Calculated results with some random noise added

With approximate HSE06, we obtain for the nearest-neighbour configuration of substitutional In on the Sn site and one K atom in place of a host Sn atom in alpha-SnO (P4/nmm) a fixed-charge binding energy (q = 0) of 0.14 eV.
With approximate HSE06, we obtain for a single N atom replacing C adjacent to substitutional N on the C site in diamond (C) an energy gain upon N_C(0) + N_C(+1) → N_C–N_C(+1) of 2.23 eV.
With approximate HSE06, we obtain for a single F interstitial with Sc on the Hf sublattice as its nearest neighbour in monoclinic HfO2 (remark: Sc_Hf–F_i can rearrange into a lower defect; F_i can rearrange into a lower defect) a Fermi-level-dependent binding energy at mid-gap of -0.31 eV.
With approximate HSE06, we obtain for one Si atom in place of a host Zn atom in the first coordination shell of S at a site normally held by O in wurtzite ZnO a binding energy for all-neutral constituents of -0.61 eV.
Calculations on the F_O-V_O pair in Si2N2O (Cmc21) with approximate HSE06 yield a binding energy of the pair in charge state -1 of 0.04 eV.
With approximate HSE06, we obtain for a single F atom replacing O in the first coordination shell of one Al atom in place of a host Si atom in hafnon, HfSiO4 (remark: Al_Si–F_O(-2) has rearranged away from the named sites; the host may rearrange around Al_Si–F_O(-2); the host may rearrange around F_O(-1)) a fixed-charge binding energy (q = -2) of -1 eV.
With approximate HSE06, we obtain for Cl on C's site next to P on Si's site in 4H-SiC (P63mc) a binding energy (positive if they attract) (Cl_C(-1) + P_Si(+1) → Cl_C–P_Si(0)) of 1.54 eV.
Calculations on the N-on-O substitution and the Ti-on-Zr substitution on neighbouring sites in monoclinic ZrO2 with approximate HSE06 (remark: the host may rearrange around N_O(+3)) yield a binding energy (positive if they attract) (N_O(+3) + Ti_Zr(0) → N_O–Ti_Zr(+3)) of 1.49 eV.
With approximate HSE06, we obtain for carbon on the oxygen site next to calcium substituting for gallium in β-Ga2O3 (C2/m) a pair binding energy at total charge 0 of 0.7 eV.
With approximate HSE06, we obtain for Y on the Al site next to an extra, interstitial O atom in corundum (Al2O3) a binding energy (positive if they attract) (Y_Al(0) + O_i(0) → Y_Al–O_i(0)) of 0.78 eV.
Calculations on one H atom in an interstitial position and Ti on the In sublattice on neighbouring sites in bixbyite In2O3 with approximate HSE06 yield a E_B (neutral) of -0.82 eV.
With approximate HSE06, we obtain for the O_S-V_Mo complex in 2H-MoS2 a fixed-charge binding energy for O_S(0) + v_Mo(-1) → O_S–v_Mo(-1) of 0.45 eV.
Calculations on the Hf_Y-N_O pair in C-type Y2O3 with approximate HSE06 yield an energy lowering upon pairing, Hf_Y(+1) + N_O(0) → Hf_Y–N_O(+1) of 0.16 eV.
Calculations on interstitial H adjacent to Si on the Al sublattice in zinc-blende AlAs with approximate HSE06 yield a pair binding energy at total charge 0 of 0.47 eV.
Calculations on a single Zn atom replacing Ga and N at a site normally held by O side by side in InGaZnO4 (P2/m) (an ordered alloy) with approximate HSE06 (remark: N_O–Zn_Ga(+3) may not be converged; N_O(+4) may not be converged) yield a binding energy (positive if they attract) (N_O(+4) + Zn_Ga(-1) → N_O–Zn_Ga(+3)) of 1.66 eV.
With approximate HSE06, we obtain for the P_Ge-Sn_Ge pair in zinc-blende SiGe (an ordered alloy) (remark: P_Ge–Sn_Ge(+1) can rearrange into a lower defect; Sn_Ge(0) can rearrange into a lower defect) a reaction energy gain for P_Ge(+1) + Sn_Ge(0) → P_Ge–Sn_Ge(+1) of -0.26 eV.